Machine-learning estimates for materials that may not exist:

(0001)-oriented trigonal Mo₂ScTlO₈ surface (P-3m1), from the bulk band edges by ML-HSE06 => ionization energy 8.03 eV